At the ML-r2SCAN+rVV10 with HSE06 band edges level, CuAu (101) in contact with ZnO (10−10) shows an electron barrier of 0.45 eV.

At the ML-r2SCAN meta-GGA level, Fe5Ga2 intermetallic (#72) shows a phonon-limited resistivity at 300 K of 22.9 μΩ cm.

According to ML-r2SCAN+rVV10 with HSE06 band edges, a SrS (100)/BaCl2 (001) stack has a valence offset (film less substrate) of 2.03 eV.

According to an ML model of a dielectric-dependent hybrid+SOC, β-Al1.25Ga0.75O3/β-Ga2O3 on β-Al0.25In0.25Ga1.5O3(010) (remark: this method failed a lab check) has a hole barrier from the first layer into the second of -0.07 eV.

At the ML-r2SCAN+rVV10 with HSE06 band edges level, TaRu (110) on a ScBO3 (10-14) substrate, lattice match 2 (remark: this method failed a lab check) shows an electron barrier of 1.71 eV.

At the ML-r2SCAN meta-GGA level, Ho10S19 (holmium sulfide) (#86) (remark: 4f levels left out) shows a predicted band gap of 0.70 eV.

According to ML-r2SCAN meta-GGA, KNOSi (#29) (at T = 300 K) has an isotopically pure lattice thermal conductivity of 5.0 W/(m K).

According to ML-r2SCAN meta-GGA, C2KO6Sc (#122) has a static permittivity of 8.3.

At the ML model of the study of a defect (r2SCAN, against HSE06's band edges) level, Li_i in TmAcO3 (thulium actinium oxide) (#62) (remark: further charges may be stable) shows a defect's formation energy in mid-gap, under the growth that favours it of 0.12 eV.

At the ML-HSE06 hybrid DFT level, Zn_Ca in SrCa4O5 (strontium calcium oxide) (#12) (remark: further charges may be stable) shows a transition level above valence band (+1/0) of 0.52 eV.

According to ML-r2SCAN with HSE06's shift, Si–Te–Bi–O glass (15.7 at.% Si, 13.3 at.% Te, 5.1 at.% Bi and 65.8 at.% O) (remark: a learned potential made the glass; this method failed a lab check) has a predicted Tauc gap of 3.93 eV.

At the ML-r2SCAN+rVV10 level, Si–Sr–O–N glass (30.4 at.% Si, 5.4 at.% Sr, 60.4 at.% O and 3.9 at.% N) (remark: a learned potential made the glass) shows a density of 2.68 g/cm³.